Machine-learning estimates, not calculations

surrogate r2SCAN+rVV10 gives cubic InP (110) on tetragonal CdSnP₂ (110) a work of separation of 1.6 J/m². surrogate r2SCAN+rVV10 predicts that P4/mmm TiAl(001) on Pm-3n W(100) has a work of separation of 5.4 J/m². surrogate r2SCAN+rVV10 predicts that cubic HoTl (110) on tetragonal BaNb₄O₆ (100) has a work of separation of 2.6 J/m². surrogate r2SCAN+rVV10 predicts that fcc Ag (110) on cubic LuRh₂ (100) has a work of separation of 2.8 J/m². surrogate r2SCAN+rVV10 predicts that P6/mmm ZrB2(10-11) on I-42m Cu2CdGeTe4(001) (remark: this method failed a lab check: work of separation) has a work of separation of 1.6 J/m². surrogate r2SCAN+rVV10 gives rhombohedral Ga₂O₃ (0001) on trigonal Er₂O₂Se (0001) a work of separation of 1.2 J/m². surrogate r2SCAN+rVV10 predicts that I4/mmm In(101) on Im-3m Nb(110) has a work of separation of 2.7 J/m². surrogate r2SCAN+rVV10 predicts that Fm-3m ZrN(100) on Fm-3m HoN(100) (remark: this method failed a lab check: work of separation) has a work of separation of 1.5 J/m². surrogate r2SCAN+rVV10 gives cubic SnTe (110) on cubic La₂Hf₂O₇ (110) a work of separation of 0.5 J/m². surrogate r2SCAN+rVV10 gives fluorite-type NiSi₂ (111) on orthorhombic NbB (010) a work of separation of 4.2 J/m². surrogate r2SCAN+rVV10 predicts that P-3m1 Ta2C(01-11) on I-42d CdSnAs2(110) (remark: this method failed a lab check: work of separation) has a work of separation of 2 J/m². surrogate r2SCAN+rVV10 gives fcc Cu (110) on tetragonal InBi (102) a work of separation of 1.7 J/m². surrogate r2SCAN+rVV10 gives rhombohedral NaNO₃ (0001) on monoclinic ZnSiO₃ (100) a work of separation of 0.5 J/m². surrogate r2SCAN+rVV10 gives bcc Ta (110) on B2 ErMg (111) a work of separation of 2.9 J/m². surrogate r2SCAN+rVV10 gives tetragonal Ta₂Se (001) on monoclinic ScTaO₄ (110) (remark: this method failed a lab check: work of separation) a work of separation of 0.3 J/m². surrogate r2SCAN+rVV10 predicts that tetragonal InGaP₂ (100) [zincblende (110)] on TiSi2-type RuAl₂ (001) has a work of separation of 1.8 J/m². surrogate r2SCAN+rVV10 gives tetragonal TiH₂ (101) on fcc Al (111) a work of separation of 1.8 J/m². surrogate r2SCAN+rVV10 predicts that trigonal SrMg₂As₂ (0001) on monoclinic MgGeO₃ (110) has a work of separation of 0.8 J/m². surrogate r2SCAN+rVV10 gives Fm-3m Cu(110) on Cmcm NiB(110) a work of separation of 3.1 J/m². surrogate r2SCAN+rVV10 gives hexagonal TaB₂ (0001) on cubic AuZn (100) a work of separation of 3.7 J/m². surrogate r2SCAN+rVV10 gives bcc Ta (110) on hexagonal GaS (0001) (remark: this method failed a lab check: work of separation) a work of separation of 2 J/m². surrogate r2SCAN+rVV10 gives cubic LaRh₂ (110) on hexagonal Ti₂InN (0001) a work of separation of 4.3 J/m². surrogate r2SCAN+rVV10 predicts that rutile IrO₂ (110) on fcc Al (110) has a work of separation of 3.6 J/m². surrogate r2SCAN+rVV10 gives I4/mcm W2B(101) on Fm-3m LuS(100) a work of separation of 3.1 J/m².